Estimates for ideal, clean interfaces

Formula & Method & Remark & Result \\
\hline
Pd4Se(110)/tetragonal MoO2(101) junction & ML-estimated r2SCAN+rVV10 & - & work of separation per unit area 2.16 J/m2 \\
Na3Sb(10-10)/BeS(110) junction & ML-estimated r2SCAN+rVV10 & - & work of separation per unit area 0.43 J/m2 \\
Ta2C(01-11)/CsAgO(110) junction & ML-estimated r2SCAN+rVV10 & this method failed a lab check: work of separation & work of separation per unit area 1.1 J/m2 \\
CaAl4O7(110)/YNbO4(010) junction & ML-estimated r2SCAN+rVV10 & - & work of separation per unit area 1.52 J/m2 \\
Hf(0001)/Mo3Ga(110) junction & ML-estimated r2SCAN+rVV10 & - & work of separation per unit area 4.56 J/m2 \\
In2O3(0001) (corundum structure) with a Sn(100) overlayer & ML-estimated r2SCAN+rVV10 & this method failed a lab check: a work of adhesion's change between two substrates & interface separation energy 1.35 J/m2 \\
BaZrN2(001)/Sr2In2O5(100) junction & ML-estimated r2SCAN+rVV10 & - & work of separation per unit area 2.04 J/m2 \\
HoHg(110)/LaGa2(10-11) junction & ML-estimated r2SCAN+rVV10 & - & work of separation per unit area 1.95 J/m2 \\
I4/mmm HfH2(112) on P42/mnm MoO2(101) & ML-estimated r2SCAN+rVV10 & - & work of separation per unit area 2.84 J/m2 \\
HoHg(110)/Bi12SiO20(110) junction & ML-estimated r2SCAN+rVV10 & this method failed a lab check: work of separation & work of separation per unit area 2.64 J/m2 \\
CoGe(001)/SnO(001) junction & ML-estimated r2SCAN+rVV10 & this method failed a lab check: work of separation & work of separation per unit area 1.47 J/m2 \\
ZrTe3(001)/SrPd2(100) junction & ML-estimated r2SCAN+rVV10 & - & work of separation per unit area 1.52 J/m2 \\
Co2FeAl(110)/Gd2BiO2(101) junction & ML-estimated r2SCAN+rVV10 & - & work of separation per unit area 1.68 J/m2 \\
HfGeO4(112) (scheelite type) with a Sb(0001) overlayer & ML-estimated r2SCAN+rVV10 & this method failed a lab check: a work of adhesion's change between two substrates & interface separation energy 0.42 J/m2 \\
R-3 CaSnO3(10-14) on Pnma NdRhO3(100) & ML-estimated r2SCAN+rVV10 & - & work of separation per unit area 2.34 J/m2 \\
Fm-3m Co2MnGa(100) on P-4m2 HgCdTe2(001) [zincblende (100)] & ML-estimated r2SCAN+rVV10 & this method failed a lab check: work of separation & work of separation per unit area 1.76 J/m2 \\
Y5Si3(0001)/GaGeTe(0001) junction & ML-estimated r2SCAN+rVV10 & this method failed a lab check: work of separation & work of separation per unit area 1.24 J/m2 \\
PtSn2(111)/Gd2BiO2(101) junction & ML-estimated r2SCAN+rVV10 & - & work of separation per unit area 0.82 J/m2 \\
SrS(100)/BaZnO2(01-12) junction & ML-estimated r2SCAN+rVV10 & - & work of separation per unit area 0.97 J/m2 \\
RuB2(110)/SrNb2O6(010) junction & ML-estimated r2SCAN+rVV10 & this method failed a lab check: work of separation & work of separation per unit area 1.74 J/m2 \\
Zr5Ge3(10-10)/Na2PtO2(001) junction & ML-estimated r2SCAN+rVV10 & this method failed a lab check: work of separation & work of separation per unit area 2.12 J/m2 \\
TiSe2(0001)/Na3OCl(100) junction & ML-estimated r2SCAN+rVV10 & this method failed a lab check: work of separation & work of separation per unit area 0.51 J/m2 \\
P4/mbm Ta3B2(110) on Pnma BiF3(010) & ML-estimated r2SCAN+rVV10 & this method failed a lab check: work of separation & work of separation per unit area 1.96 J/m2 \\
Im-3m K(111) on Cmcm YSi(010) & ML-estimated r2SCAN+rVV10 & - & work of separation per unit area 0.5 J/m2 \\